# Predictions of a model fitted to DFT

When B₂Ba₆Ga₄Se₃ (space group R3m) is calculated with ML-DFT-r2SCAN, the shear modulus is 22.6 GPa.

When NiO₅Sr₂Ti (space group P4/mmm) is calculated with ML-DFT-r2SCAN (remark: without LO-TO splitting), the highest zone-center phonon is 751 cm-1.

When the 1L-GaTe/PdTe₂ interface is calculated with ML-r2SCAN+rVV10 with HSE06 band edges (remark: this method failed a lab check), the electron barrier is 1.03 eV.

We ran an ML model of the study of adsorption in HSE06 (starting from r2SCAN's structures) on AcNbO₄(010) (space group C2/c) and found that its adsorption energy of OH by HSE06 is 2.07 eV.

We ran ML-G0W0 with spin-orbit coupling on CsK₂LuNb₂O₈ (space group P-3m1) and found that its predicted band gap is 6.91 eV.

When W(110) bonded to CaWO₄(001) (scheelite structure) is calculated with ML-r2SCAN+rVV10 with HSE06 band edges, the electron barrier is 1.36 eV.

When 2L-Sr₃Fe₂O₅Br₂ is calculated with ML-r2SCAN+rVV10 (remark: this method failed a lab check), the work of separation is 0.317 J/m².

When amorphous Ba33Sc25Al21Hf21 oxide is calculated with ML-DFT-r2SCAN (remark: a learned potential made the glass), the static dielectric constant is 14.6.

We ran ML-r2SCAN+rVV10 on BaCa₄MgP₃Te (space group P1) and found that its predicted band gap is 0.30 eV.

We ran ML-r2SCAN with HSE06 band edges on the ZrVSi/AlGaN₂(000-1) contact (remark: this method failed a lab check) and found that its electron barrier is 1.94 eV.

When Co₃Cs₂O₆ (space group C2) is calculated with ML-r2SCAN+U, the predicted band gap is 1.26 eV.

We ran ML-HSE06 + SOC on Al0.4375Ga0.5625Sb/Zn0.75Cd0.25Te on ZnTe(001) (remark: this method failed a lab check) and found that its hole barrier from the first layer into the second is 0.54 eV.